compound, theory, remark, Young's modulus (Y) [GPa]
a-Mg14Te40Se46 (at.%), ML-r²SCAN+rVV10, a learned potential made the glass, 21.1
amorphous Pb50Ca34Ta16 oxynitride with 12% N, ML-r²SCAN+rVV10, a learned potential made the glass, 44.9